Machine-learning estimates, not calculations

With estimated r2SCAN+rVV10, we obtain for Ti5Al2C3(0001) [R-3m] on Ru2Si(001) [Pnma] a work of separation of 5 J/m^2.
With estimated r2SCAN+rVV10, we obtain for HfC(100) [Fm-3m] on C(100) [Fd-3m] (remark: this method failed a lab check: work of separation) a work of separation of 2 J/m^2.
With estimated r2SCAN+rVV10, we obtain for Pnma HfSi(110) on P2/c InTaO4(110) (remark: this method failed a lab check: work of separation) a work of separation of 2.3 J/m^2.
Calculations on Pt(100) [Fm-3m] on NiSi(111) [Pnma] with estimated r2SCAN+rVV10 yield a work of separation of 4.8 J/m^2.
With estimated r2SCAN+rVV10, we obtain for MgPd(111) [Pm-3m] on Rh2P(100) [Fm-3m] a work of separation of 3.2 J/m^2.
With estimated r2SCAN+rVV10, we obtain for HfN(100) [Fm-3m] on MgPd(100) [Pm-3m] a work of separation of 3.3 J/m^2.
Calculations on Cmcm Hf3AlN(021) on Pnma BaI2(001) with estimated r2SCAN+rVV10 (remark: this method failed a lab check: work of separation) yield a work of separation of 0.7 J/m^2.
Calculations on R-3m Sb(0001) on Immm V3B4(001) with estimated r2SCAN+rVV10 yield a work of separation of 2.2 J/m^2.
Calculations on TmMg(110) [Pm-3m] on ScB2(10-11) [P6/mmm] with estimated r2SCAN+rVV10 yield a work of separation of 2.7 J/m^2.
Calculations on Immm V3B4(001) on I4/mmm ZrAl3(101) with estimated r2SCAN+rVV10 yield a work of separation of 4 J/m^2.
Calculations on Pt2Si3(10-10) [P63/mmc] on La2BiO2(101) [I4/mmm] with estimated r2SCAN+rVV10 yield a work of separation of 1.7 J/m^2.
With estimated r2SCAN+rVV10, we obtain for NaBr(110) [Fm-3m] on LaInO3(100) [Pnma] a work of separation of 0.9 J/m^2.
With estimated r2SCAN+rVV10, we obtain for P213 RuSi(100) on Fm-3m CaF2(111) a work of separation of 0.5 J/m^2.
Calculations on Co2FeAl(111) [Fm-3m] on MgAu(111) [Pm-3m] with estimated r2SCAN+rVV10 yield a work of separation of 2.8 J/m^2.
With estimated r2SCAN+rVV10, we obtain for Pnma Co2Si(100) on Immm Nb3B4(001) a work of separation of 5.9 J/m^2.
Calculations on F-43m SiC(110) on Fm-3m LiI(100) with estimated r2SCAN+rVV10 yield a work of separation of 0.4 J/m^2.